Surrogate-model predictions

Within ML-predicted r²SCAN+rVV10, Mo(110) on Ni2B(101) (CuAl2 structure) (remark: this method has passed no lab check, and failed one on pairs that react) is found to have an ideal work of separation of 4.98 J m⁻².

the Tl(0001)/Hf-terminated SrHfO3(010) interface was studied in ML-predicted r²SCAN+rVV10 (remark: this method failed a lab check: a work of adhesion's change between two substrates), where its ideal work of separation equals 0.63 J m⁻².

R-3c InF3(01-12) on I4/m Ba2CaWO6(101) was studied in ML-predicted r²SCAN+rVV10, where its ideal work of separation equals 0.79 J m⁻².

AlP(111)A grown on Si(111) was studied in ML-predicted r²SCAN+rVV10, where its ideal work of separation equals 1.86 J m⁻².